# Properties predicted by machine learning for possibly hypothetical materials (not simulated directly)

According to ML-r²SCAN+rVV10, CsInAs (Immm) has a density of 4.92 g/cm³.
At the ML-r2SCAN meta-GGA level, orthorhombic Pd₂S₅ (Pnma) shows a density of 4.40 g/cm³.